Machine-learning estimates for possibly hypothetical materials (not calculations):

FeCo₂Al/Ge(100) contact / ML-r2SCAN with HSE06 band edges (remark: this method failed a lab check) / electron Schottky barrier 0.5 eV
Nb₁₇S₅₁Se₃₂ glass / ML-r2SCAN with HSE06's shift (remark: a learned potential made the glass; this method failed a lab check) / estimated Tauc bandgap E_g 1.5 eV
tetragonal MnAl(001) on an orthorhombic CaB₂O₄(001) substrate / ML-r2SCAN+rVV10 with HSE06 band edges (remark: this method failed a lab check) / electron Schottky barrier 2.1 eV
ZrC(100)–monolayer ZrS₂ interface / ML-r2SCAN+rVV10 / unrelaxed work of separation W_sep 0.9 J m-2
FeWN2 [P63mc], (10-10) surface / ML-r2SCAN+rVV10 / γ_surf 2.7 J m-2
cubic LaB₆(111) grown on rhombohedral InGaZnO₄(11-20) / ML-r2SCAN+rVV10 (remark: this method failed a lab check) / W_sep 1.3 J m-2
Nb₅Ag₄Si₄ [I4/m], V(Nb)⁰ defect, Nb-rich / ML-r2SCAN / defect formation enthalpy ΔH_f 2.8 eV
Y₃Au₂/AlN(000-1) contact / ML-r2SCAN with HSE06 band edges (remark: this method failed a lab check) / electron Schottky barrier 2.1 eV
Ge₀.₅₆Ca₀.₄₄O₁.₁₁₅N₀.₂₉₆ glass / ML-r2SCAN (remark: a learned potential made the glass) / zero-frequency dielectric constant 12
CaIn2O4 [Fd-3m], Na on Ca's site, in the growth that favours it most / ML-r2SCAN with HSE06 band edges (remark: further charges may be stable) / formation energy with the Fermi level at midgap 1.0 eV
Rb₃CaY₃Te₇ [R3m], temperature: 300 / ML-r2SCAN+rVV10 / isotopically pure average lattice thermal conductivity at 300 K (r2SCAN, BTE) 2.0 W/m-K
Zr₂AgZn [P4mm] / ML-r2SCAN / compression modulus 106 GPa
(1 0 0)-oriented BAlO₃ surface [Pna2₁] / ML-r2SCAN / γ_surf 1.3 J m-2
(0 2 1)-oriented Hf₄InC₂ surface [Cmcm] / ML-r2SCAN / workfunction 3.6 eV
La [P6₃/mmc], isolated In solute atom / ML-r2SCAN / enthalpy of solution from the pure element -1.2 eV
(0001)-oriented PtPa₂O₆ surface [P-3m1] / ML-r2SCAN+rVV10 / ionization energy 6.0 eV